Machine-learning estimates, not calculations

## rhombohedral InF3(01-12)/monoclinic LaTaO4(001) interface
surrogate r2SCAN+rVV10 results
work of separation: 1.2 J/m²

## tetragonal BaTe3(101)/hexagonal Si3N4(10-10) interface
surrogate r2SCAN+rVV10 results
work of separation: 1.14 J/m²

## face-centered cubic Rh(110)/cubic perovskite KMgH3(110) interface
surrogate r2SCAN+rVV10 results
remark: this method failed a lab check: work of separation
work of separation: 2.57 J/m²

## orthorhombic MgGeN2(100)/trigonal MgI2(01-11) interface
surrogate r2SCAN+rVV10 results
work of separation: 0.74 J/m²

## Pt3Sn(111) on top of γ-LiAlO2-structured LiAlO2(100)
surrogate r2SCAN+rVV10 results
remark: this method failed a lab check: a work of adhesion's change between two substrates
work of separation: 0.68 J/m²

## cubic YSb(100)/cubic Na2S(110) interface
surrogate r2SCAN+rVV10 results
remark: this method failed a lab check: work of separation
work of separation: 0.82 J/m²

## Cmcm BaPd(111) on Fm-3m NbC(100)
surrogate r2SCAN+rVV10 results
work of separation: 1.45 J/m²

## D0a Cu3Al(021)/orthorhombic LaAsTe(100) interface
surrogate r2SCAN+rVV10 results
remark: this method failed a lab check: work of separation
work of separation: 1.47 J/m²

## hexagonal LaCu2(10-11)/L12 ScRh3(100) interface
surrogate r2SCAN+rVV10 results
work of separation: 3.73 J/m²

## hexagonal Zr(10-11)/chalcopyrite AgGaTe2(101) interface
surrogate r2SCAN+rVV10 results
remark: this method failed a lab check: work of separation
work of separation: 2.38 J/m²

## CsCl-type PrMg(100)/cubic NbRuSb(100) interface
surrogate r2SCAN+rVV10 results
remark: this method failed a lab check: work of separation
work of separation: 2.56 J/m²

## orthorhombic IrSi(011)/α-SrBr2(110) interface
surrogate r2SCAN+rVV10 results
remark: this method failed a lab check: work of separation
work of separation: 0.55 J/m²

## Pm-3m CoAl(100) on P63/mmc Ta4AlC3(0001)
surrogate r2SCAN+rVV10 results
work of separation: 6.59 J/m²

## orthorhombic Ru5Si3(010)/trigonal Cs2PtC2(11-20) interface
surrogate r2SCAN+rVV10 results
remark: this method failed a lab check: work of separation
work of separation: 1.14 J/m²

## cubic YZn(100)/tetragonal BaMoO4(001) interface
surrogate r2SCAN+rVV10 results
remark: this method failed a lab check: work of separation
work of separation: 1.69 J/m²

## tetragonal YB4(100)/trigonal SrZn2P2(0001) interface
surrogate r2SCAN+rVV10 results
remark: this method failed a lab check: work of separation
work of separation: 2.11 J/m²